# Predictions of a model fitted to DFT (not simulated directly)

| formula | symmetry | case | theory | remark | result |
|---|---|---|---|---|---|
| AuCa2ClO2 (10-17) | #166 | - | ML-RPBE | - | H adsorption energy (RPBE) 0.51 eV |
| Be4CrH4 | #139 | - | ML-r²SCAN | - | ħω_p 2.73 eV |
| NaTiNb3Si10 | C222 | - | ML-r2SCAN, quasi-harmonic to first order | - | r²SCAN orientation-averaged coefficient of linear thermal expansion at 300 K 9.7 ppm/K |
| double perovskite La2MgMnO6 | - | N_{O} defect | ML-DD-RSH-CAM | further charges may be stable | (+/0) defect level above the top of the valence band 2.08 eV |
| HfMnSc4 | #12 | - | ML-r²SCAN | - | modulus of elasticity in shear 38.4 GPa |
| interface of LaSc0.25Lu0.75O3 with BaSn0.25Ti0.75O3 on a (001) SrSnO3 substrate | - | - | an ML model of a dielectric-dependent hybrid+SOC | this method failed a lab check | valence-band edge of LaSc0.25Lu0.75O3 above that of BaSn0.25Ti0.75O3 0.41 eV |
| AlPd6Sn | #123 | - | ML-r²SCAN | - | intrinsic resistivity at 300 K 21.9 μΩ cm |
| gallium metaphosphate | #14 | temperature: 300 | ML-r²SCAN | - | mean κ_lat at 300 K with no phonon–isotope scattering (r2SCAN phonon BTE) 1.91 W m⁻¹ K⁻¹ |
| K3FeP2 | C2/c | (11-2) surface | ML-r²SCAN | - | IP 2.08 eV |
| BaNbO7Re (001) | #4 | from the bulk band edges | ML-HSE06 | - | IP 8.70 eV |
| As6BeSi3Zn2 | #143 | - | ML-r²SCAN | - | mean κ_lat at 300 K with no phonon–isotope scattering (r2SCAN phonon BTE) 26.9 W m⁻¹ K⁻¹ |
| Cu2P3Sc2 | #12 | phosphorus vacancy migration, path: the easiest | ML-r2SCAN+rVV10 on a learned potential's paths | - | migration barrier 1.15 eV |
| As7BrSr2 | #2 | - | ML-r²SCAN | without LO-TO splitting | highest-frequency Γ mode without LO–TO splitting 258 1/cm |
| Na4O4Te | #2 | - | ML-r²SCAN | - | estimated E_gap 2.80 eV |
| Y2GaN3 | Pnma | - | ML-r2SCAN+rVV10 | - | mean κ_lat at 300 K with no phonon–isotope scattering (r2SCAN phonon BTE) 6.7 W m⁻¹ K⁻¹ |
| CsIr3O6 (10-12) | #162 | - | ML-r²SCAN | - | electron work function 4.46 eV |
| GaSc2Zn16 | #160 | - | ML-r²SCAN | - | formation energy per atom -0.21 eV atom⁻¹ |
| interface of Cd0.125Zn0.875O with Al0.3125Ga0.6875N on a (0001) Mg0.1875Zn0.8125O substrate | - | - | ML-HSE06+SOC | this method failed a lab check | valence-band edge of Cd0.125Zn0.875O above that of Al0.3125Ga0.6875N 0.27 eV |
| BiNO5TiW (310) | #33 | - | ML-r²SCAN | - | IP 6.58 eV |
| BeCdGe2P4 | #82 | - | ML-r²SCAN | - | optical permittivity ε_opt 10.4 |
| V2BeB5 | Cm | (010) surface | ML-RPBE | - | electron work function 4.36 eV |
| Bi2Te3As2Se3 | P212121 | - | ML-r²SCAN | - | optical permittivity ε_opt 17.9 |
| NaTa0.75Sb0.25O3/PbTiO3 on Ba0.5Pb0.5ZrO3(001) | - | - | an ML model of a dielectric-dependent hybrid+SOC | this method failed a lab check | conduction-band edge of PbTiO3 above that of NaTa0.75Sb0.25O3 -0.47 eV |
| Ge13Sb46B8Se33 glass | - | - | ML-r2SCAN with HSE06's shift | a learned potential made the glass; this method failed a lab check | estimated Tauc-plot optical bandgap 0.57 eV |